Q: What does ML-r2SCAN meta-GGA give for Ga and Pt on each other's sites in SrPt2GaGe in P4/nmm (charge: 0)?
A: The defect formation energy E_form of a closely spaced antisite pair is 0.95 eV.

Task: estimate the ML-HSE06 with spin–orbit coupling result for In0.875Ga0.125As0.5Sb0.5/Al0.875Ga0.125As0.125Sb0.875 on InAs(001) (remark: this method failed a lab check).
Answer: valence band offset ΔE_v (positive if lower in Al0.875Ga0.125As0.125Sb0.875) 0.29 eV

Q: What does an ML model of the study of a defect (r²SCAN, against HSE06's band edges) give for H_i in Ag3HgVO4 (silver mercury vanadium oxide) in No. 1 (remark: further charges may be stable)?
A: The formation energy of the defect with the Fermi level at mid-gap, under growth conditions that favour it is 0.85 eV.

Q: What does ML-r²SCAN+rVV10 give for R-3m Y2C(0001) on Fm-3m CaF2(110) (remark: this method failed a lab check)?
A: The separation work is 0.80 J/m2.